Ag2ScAlSe4 (I-4) by ML-r2SCAN+rVV10 and r2SCAN -> elastic tensor component C13 52 GPa
Ti3Nb2Si6O23 (P21) by ML-r²SCAN -> elastic tensor component C13 52 GPa
Li26H22MnN12 (P-1) by ML-r2SCAN+rVV10 -> elastic tensor component C13 16 GPa
TiNiPdGa (F-43m) by ML-r²SCAN -> elastic tensor component C13 161 GPa
MnFeRh4Zn2 (P4/mmm) by ML-r²SCAN -> elastic tensor component C13 159 GPa
Rh2GaSn (P4/mmm) by ML-r²SCAN -> elastic tensor component C13 149 GPa
Ho2ZnGe2 (P4/mbm) by ML-r²SCAN -> elastic tensor component C13 61 GPa
Th2GaN3 (P-3m1) by ML-r²SCAN -> elastic tensor component C13 86 GPa
Mn4Al8CoO19 (Cm) by ML-r2SCAN+U -> elastic tensor component C13 123 GPa
Mn5Fe3Se3Br2O19 (C2/c) by ML-r2SCAN+U -> elastic tensor component C13 46 GPa
La4Ni3Ru (P4/mmm) by ML-r²SCAN -> elastic tensor component C13 54 GPa
KAg5Te3 (P4/nbm) by ML-r²SCAN -> elastic tensor component C13 27 GPa